Estimated by a model fitted to DFT

* cubic Nb₃Ge(110)/cubic Nb₃Pt(110): ML-predicted r2SCAN+rVV10 W_sep 5.3 J m⁻²
* hexagonal Pt₂Ge(101̄1)/tetragonal Nb₃Si₂(100): ML-predicted r2SCAN+rVV10 W_sep 4.2 J m⁻²
* Cmcm Pd3Te2(010) on Pnma SrNbO3(010): ML-predicted r2SCAN+rVV10 W_sep 1.7 J m⁻²
* La(001) on TiSi2(111) (C54 structure): ML-predicted r2SCAN+rVV10 (remark: this method has passed no lab check, and failed one on pairs that react) W_sep 2.6 J m⁻²
* orthorhombic BaZnOS(010)/rhombohedral B₆As(011̄2): ML-predicted r2SCAN+rVV10 W_sep 1 J m⁻²
* β-Co(110)/cubic SrTiO₃(110): ML-predicted r2SCAN+rVV10 (remark: this method failed a lab check: work of separation) W_sep 1.3 J m⁻²
* P213 PdGa(111) on I41/amd YPO4(100): ML-predicted r2SCAN+rVV10 (remark: this method failed a lab check: work of separation) W_sep 0.7 J m⁻²
* tetragonal Ti₅Se₄(100)/tetragonal TaAs(001): ML-predicted r2SCAN+rVV10 W_sep 1.9 J m⁻²
* P42/mnm RuO2(110) on Pm-3m LuMg(110): ML-predicted r2SCAN+rVV10 W_sep 5.4 J m⁻²
* Fm-3m Rh(111) on Pmn21 WTe2(001): ML-predicted r2SCAN+rVV10 W_sep 1.7 J m⁻²
* cubic NbO(100)/orthorhombic Ba₃P₄(100): ML-predicted r2SCAN+rVV10 (remark: this method failed a lab check: work of separation) W_sep 2.8 J m⁻²
* Pd(111) on a shcherbinaite-type V₂O₅(001) substrate: ML-predicted r2SCAN+rVV10 (remark: this method failed a lab check: a work of adhesion's change between two substrates) W_sep 0.8 J m⁻²